Estimates for ideal, clean interfaces

1. P63/mmc Ti2AlN(10-10) on P4/mcc NbTe4(110): surrogate r2SCAN+rVV10 work of separation W$_{sep}$ 1.08 J/m²
2. orthorhombic Cu$_{3}$Al (100) covered by cubic ZrB$_{12}$ (111): surrogate r2SCAN+rVV10 work of separation W$_{sep}$ 3.87 J/m²
3. P-6m2 ZrTe(10-10) on Pm-3m NbO(100): surrogate r2SCAN+rVV10 work of separation W$_{sep}$ 1.52 J/m²
4. R-3c Ti2O3(01-12) on Fm-3m DyH2(110): surrogate r2SCAN+rVV10 work of separation W$_{sep}$ 1.78 J/m²
5. hexagonal LaCu$_{2}$ (10$\bar{1}$1) covered by cubic Ir (110): surrogate r2SCAN+rVV10 work of separation W$_{sep}$ 4.26 J/m²
6. cubic BaSe (100) covered by hexagonal Tm (0001): surrogate r2SCAN+rVV10 (remark: this method failed a lab check: work of separation) work of separation W$_{sep}$ 0.94 J/m²
7. cubic LaMg$_{3}$ (110) covered by cubic Nb$_{3}$Sn (110): surrogate r2SCAN+rVV10 work of separation W$_{sep}$ 2.83 J/m²
8. tetragonal ZnGeAs$_{2}$ (100) covered by cubic HfIr$_{3}$ (100): surrogate r2SCAN+rVV10 (remark: this method failed a lab check: work of separation) work of separation W$_{sep}$ 3.48 J/m²
9. Nb(110) on TiB(210) (FeB structure): surrogate r2SCAN+rVV10 (remark: this method has passed no lab check, and failed one on pairs that react) work of separation W$_{sep}$ 4.37 J/m²
10. cubic TmTl (110) covered by TiSi$_{2}$ (021) [Cmcm]: surrogate r2SCAN+rVV10 work of separation W$_{sep}$ 2.26 J/m²
11. orthorhombic CrB (021) covered by monoclinic HfTe$_{3}$ (001): surrogate r2SCAN+rVV10 work of separation W$_{sep}$ 2.15 J/m²
12. rhombohedral Y$_{6}$WO$_{12}$ (01$\bar{1}$2) covered by tetragonal Mn$_{2}$Au (001): surrogate r2SCAN+rVV10 (remark: this method failed a lab check: work of separation) work of separation W$_{sep}$ 1.45 J/m²